Crystal & Space group & System & Theory & Remark & Result \\
\hline
orthorhombic Cu1 Fe14 Mo1 & Cmmm & - & ML-DFT (r2SCAN) & - & E_f 0.1 eV/atom \\
HgxZn1−xTe (x = 0.5625)/In0.8125Al0.1875As0.6875Sb0.3125 heterojunction, strained to InP (001) & - & - & ML-HSE06 with spin–orbit coupling & this method failed a lab check & conduction band lineup (In0.8125Al0.1875As0.6875Sb0.3125 measured from Hg0.5625Zn0.4375Te) -0.2 eV \\
a-W0.61Zr0.39O2.61 & - & - & ML-r²SCAN with HSE06's shift & a learned potential made the glass; this method failed a lab check & estimated Tauc optical gap 4.2 eV \\
tetragonal Cu4 La2 P1 Si3 & P-4m2 & - & ML-DFT (r2SCAN) & - & plasma frequency ωp 4.0 eV \\
tetragonal Ag1 Pd1 Sn3 & I4mm & - & ML-r²SCAN+rVV10 & - & bulk modulus B0 83 GPa \\
SiO2/HfO2 (amorphous, dipole layer: Ra oxide, cation dose: 3.6×10¹⁴/cm²) & - & - & ML-DFT (r2SCAN) & a learned potential made the glass; this method failed a lab check; the HfO2 is largely crystalline & gate threshold voltage shift -1.12 V \\
tetragonal Ag1 P1 Pt1 Zn1 & I-4 & - & ML-DFT (r2SCAN) & - & plasma frequency ωp 2.2 eV \\
orthorhombic K2 Mo1 Pd1 S6 Ti1 & Cmc21 & vacant Ti site (Va_{Ti}) & ML-r²SCAN+rVV10 with HSE06 band edges & further charges may be stable & (0/-) acceptor level above the valence band 0.7 eV \\
orthorhombic Fe2 Mn1 O5 & Cmcm & - & ML-r²SCAN+U & - & E_f -1.7 eV/atom \\
Ti & P63/mmc & dilute Sb solute & ML-DFT (r2SCAN) & - & solution energy referenced to the solute's elemental chemical potential -1.3 eV \\
orthorhombic Co3 Ni1 V2 & Cmmm & - & ML-DFT (r2SCAN) & - & estimated bandgap 0.0 eV \\
RbGeClBr2 & Fmmm & - & ML-r²SCAN+rVV10 & - & estimated bandgap 0.9 eV \\
orthorhombic Au1 Hg3 Li2 Ni2 Ti3 & Imm2 & - & ML-HSEsol & without LO-TO splitting & highest optical phonon frequency at Γ 390 cm-1 \\
In0.4375Al0.3125Ga0.25P/Si1−xGex (x = 0.9375) heterojunction, strained to GaAs (001) & - & - & ML-HSE06 with spin–orbit coupling & this method failed a lab check & conduction band lineup (Si0.0625Ge0.9375 measured from In0.4375Al0.3125Ga0.25P) -0.2 eV \\
Mo2N(101) contact on RbDyO2(0001) & - & - & ML-r²SCAN+rVV10 with HSE06 band edges & this method failed a lab check; 4f levels left out & electron injection barrier 4.5 eV \\
rhombohedral Ge8 S3(0001) surface & R-3m & - & ML-r²SCAN+rVV10 & - & specific surface energy 0.3 J/m² \\